crystal	space group	theory	remark	result
ThCu2P2(0001) (P-3m1) deposited on La4O4Se3(100) (Amm2)	-	ML-r2SCAN+rVV10 with HSE06 band edges	-	valence band step from the substrate to the film 1.06 eV
TeO2(101) (P41212)/InGaZnO4(11-20) (R3m)	-	ML-r2SCAN+rVV10	this method failed a lab check	W_sep 0.90 J/m²
tetragonal AgCeAsO	P4/nmm, No. 129	ML-r2SCANh	-	predicted electronic band gap 0.50 eV
a-Si0.7Dy0.3O1.85/4H-SiC gate stack	-	ML-r2SCAN with hybrid band edges	a learned potential made the glass; this method failed a lab check; 4f levels left out	electron barrier height 2.10 eV